Estimates for ideal, clean interfaces

ML-predicted r2SCAN+rVV10 predicts that the face-centered cubic Pt(100)/tetragonal TiAl₃(101) interface has an ideal work of separation of 5.25 J m-2.
ML-predicted r2SCAN+rVV10 gives the cubic AcH₂(111)/tetragonal MoSi₂(110) interface an ideal work of separation of 2.05 J m-2.
ML-predicted r2SCAN+rVV10 gives R3m Sb2TeSe2(0001) on R-3m BaGeF6(11-20) an ideal work of separation of 0.2 J m-2.
ML-predicted r2SCAN+rVV10 predicts that Pnnm Zr2Se(100) on Pm-3n Nb3Pt(110) has an ideal work of separation of 2.71 J m-2.
ML-predicted r2SCAN+rVV10 gives the cubic ZrMo₂(111)/monoclinic ZnSiO₃(100) interface (remark: this method failed a lab check: work of separation) an ideal work of separation of 3.44 J m-2.
ML-predicted r2SCAN+rVV10 gives the rhombohedral Ni₃Se₂(10-11)/orthorhombic Ba₃P₄(110) interface (remark: this method failed a lab check: work of separation) an ideal work of separation of 0.95 J m-2.
ML-predicted r2SCAN+rVV10 gives the tetragonal Mn₂Au(103)/trigonal SrZn₂As₂(10-11) interface (remark: this method failed a lab check: work of separation) an ideal work of separation of 1.28 J m-2.
ML-predicted r2SCAN+rVV10 predicts that Im-3m Fe(110) on P42/mnm MgF2(110) (remark: this method failed a lab check: work of separation) has an ideal work of separation of 0.76 J m-2.